Calculated results with some random noise added

approximate r2SCAN meta-GGA gives interstitial Sb diffusion in CaF₂ in Fm3̄m, cubic (fluorite-type, charge state -1) (remark: The lowest form's or the saddle's largest moves, in the smaller cell and then in HSE06, add up to over 0.8 Å, so HSE06's value is less sure) a migration barrier (in all three dimensions) of 0.24 eV. approximate HSE06 hybrid DFT predicts that Se on Si's site next to Zn on Si's site in diamond cubic Si in Fd-3m has a binding energy (positive if they attract) (Fermi level at mid-gap) of 2.2 eV. approximate HSE06 hybrid DFT predicts that C on O's site next to Sr on Hf's site in HfO2 in Pca21 has a binding energy (positive if they attract) (C_O(+1) + Sr_Hf(-2) → C_O–Sr_Hf(-1)) of 0.62 eV. approximate HSE06 hybrid DFT predicts that Si-site vanadium next to C-site Cl in 4H-SiC has a binding energy (positive if they attract) (Cl_C(+3) + vanadium_Si(0) → Cl_C–vanadium_Si(+3)) of 1.82 eV. approximate r2SCAN meta-GGA gives interstitial La diffusion in MgO in Fm3̄m, cubic (rock-salt, charge state +3) (remark: In r2SCAN a form with the displaced host atom further from the guest, or the host further rearranged, lies up to 0.9 eV below the lowest compact form; The r2SCAN search in 128 sites also met a path whose top is at only about 2.7 eV) a migration barrier (in all three dimensions) of 5.16 eV. approximate HSE06 hybrid DFT gives the Oᵢ–V(Si) center in beta-Si₃N₄ in P6₃/m, hexagonal (remark: v_Si–O_i(-4) may not be converged; v_Si–O_i can rearrange into a lower defect; v_Si can rearrange into a lower defect; the host may rearrange around O_i(-2)) a binding energy (positive if they attract) (v_Si(-2) + O_i(-2) → v_Si–O_i(-4)) of 0.21 eV. approximate HSE06 hybrid DFT gives C on O's site next to Ge on Ga's site in beta-Ga2O3 in C2/m a binding energy (positive if they attract) (C_O(0) + Ge_Ga(+1) → C_O–Ge_Ga(+1)) of 0.53 eV. approximate HSE06 hybrid DFT predicts that Al on Ga's site next to interstitial H in wurtzite GaN in P63mc has a binding energy (positive if they attract) (Al_Ga(0) + H_i(+1) → Al_Ga–H_i(+1)) of -0.31 eV. approximate HSE06 hybrid DFT gives the V(W)–Nb(W) center in 2H-WSe₂ a binding energy (positive if they attract) (Nb_W(-1) + v_W(0) + h⁺ → Nb_W–v_W(0)) of 0.67 eV. approximate HSE06 hybrid DFT gives the Ta(Zr)–Sc(Zr) center in monoclinic ZrO₂ in P2₁/c, monoclinic a transition level above valence band (+1/0) of 0.53 eV. approximate HSE06 hybrid DFT predicts that the S(O)–C(O) center in α-quartz SiO₂ in P3₂21, trigonal (remark: C_O–S_O(-1) has rearranged away from the named sites) has a transition level above valence band (0/-1) of 4.59 eV. approximate r2SCAN meta-GGA gives diffusion of Ti-site Ge via Ti vacancies in Ti in P6₃/mmc, hexagonal (hcp) a migration barrier (within the (0 0 1) plane) of 1.12 eV. approximate HSE06 hybrid DFT gives the P(C)–As(C) center in cubic diamond (C) (remark: As_C–P_C(-2) has rearranged away from the named sites; the host may rearrange around As_C–P_C(-2)) a binding energy (positive if they attract) (As_C(0) + P_C(0) + 2 e⁻ → As_C–P_C(-2)) of 3.43 eV. approximate HSE06 hybrid DFT predicts that interstitial As diffusion in LiTaO₃ in R3c, rhombohedral (rhombohedral, charge state +3) has a migration barrier (in all three dimensions) of 2.74 eV. approximate HSE06 hybrid DFT gives the O(P)–N(P) center in zinc-blende GaP in F4̄3m, cubic a binding energy (positive if they attract) (N_P(0) + O_P(-1) → N_P–O_P(-1)) of 0.18 eV. approximate r2SCAN meta-GGA predicts that interstitial Ta diffusion in LaAlO₃ in R3̄c, rhombohedral (rhombohedral, charge state +5) (remark: In r2SCAN a form with the displaced host atom further from the guest, or the host further rearranged, lies up to 0.7 eV below the lowest compact form) has a migration barrier (in all three dimensions) of 4.33 eV.